The numbers that follow are not calculations or measurements: all are machine-learned estimates of what the specified method would give. Some random noise has been added.

For a defect pair in zinc-blende BAs with the Al interstitial next to Te at a site normally held by As (remark: all defects neutral), ML-predicted HSE06 gives the pairwise binding energy as about 0.4 eV.
For the 1NN complex of interstitial Ti with a single Fe atom replacing La in hexagonal La2O3, the pair dissociation energy (energy needed to split the neutral pair into isolated neutral defects) expected from ML-predicted HSE06 is 4.5 eV.
In ML-predicted HSE06, the complex binding energy (sum of the two neutral formation energies minus that of the neutral pair) associated with the 1NN complex of an extra N atom between lattice sites with the Co-on-Al substitution in α-Al2O3 is 1.95 eV.
For the 1NN complex of Te on the O sublattice with Ni substituting for Zr in ZrO2 (remark: all defects neutral), the pair binding energy expected from ML-predicted HSE06 is about 3.5 eV.
Result for H on the As sublattice with a single Li interstitial as its nearest neighbour in AlAs, ML-predicted HSE06 level, neutral-pair binding energy: 1.3 eV.
The binding energy for interstitial Cr adjacent to S on the F sublattice in fluorite CaF2 (remark: all defects neutral), according to ML-predicted HSE06, is 6.5 eV.
Next is Na at an interstitial site adjacent to substitutional Fe on the Al site in AlN (P63mc) (remark: all defects neutral), where ML-predicted HSE06 puts the pair binding energy at 1.0 eV.
We report the ML-predicted HSE06 pair binding strength (energy by which the neutral pair lies below its separate neutral constituents) for Ga2O3 containing the Ti_Ga substitutional defect and the Ga vacancy as nearest neighbours as 3.07 eV.
Going by ML-predicted HSE06, the defect-defect binding energy for the nearest-neighbour pair of an interstitial Cr atom and Mn occupying one C site in diamond (remark: all defects neutral) should be 4.87 eV.
